Surrogate-model predictions

{"formula": "α-Al2O3", "case": "substitutional Lu on the Al sublattice next to a Ni interstitial", "xc": "estimated HSE06", "remark": "shallow levels aren't counted", "thermodynamic charge transition level (-1/-2) from the valence band [eV]": 7.98}
{"formula": "HfO2", "sg": "Pca21", "case": "substitutional W on the Hf sublattice beside a Mn atom occupying a Hf site", "xc": "ML-HSE06", "remark": "shallow levels aren't counted", "transition level for +3/+2 relative to the VBM [eV]": 0.94}
{"formula": "wurtzite ZnO", "sg": "P63mc", "case": "As on the O sublattice directly beside an interstitial Mn atom", "xc": "ML-estimated HSE06", "remark": "shallow levels aren't counted", "transition level above valence band (+1/0) [eV]": 2.22}
{"formula": "Hf0.5Zr0.5O2 in hafnia's polar orthorhombic form, with Hf and Zr in alternate (001) planes", "case": "aluminum substituting for hafnium next to sulfur on the oxygen site", "xc": "ML-HSE06", "remark": "shallow levels aren't counted", "transition level above valence band (+5/+3) [eV]": 1.34}
{"formula": "Si2N2O", "sg": "Cmc21", "case": "As at a site normally held by O adjacent to Al occupying one Si site", "xc": "estimated HSE06", "remark": "shallow levels aren't counted", "transition level above valence band (+1/0) [eV]": 1.64}
{"formula": "anatase TiO2", "sg": "I41/amd", "case": "In on Ti's site next to Mg on Ti's site", "xc": "ML-HSE06", "remark": "shallow levels aren't counted", "ε(-1/-3) − E_V [eV]": 1.34}
{"formula": "bixbyite In2O3", "case": "nearest-neighbor pair of W in place of one In atom and S on the O site", "xc": "ML-predicted HSE06", "remark": "shallow levels aren't counted", "ε(+7/+5) − E_V [eV]": 0.06}
{"formula": "h-BN", "sg": "P63/mmc", "case": "La on B's site next to N on B's site", "xc": "ML-HSE06", "remark": "shallow levels aren't counted", "position of the 0/-1 level above the VBM [eV]": 4.47}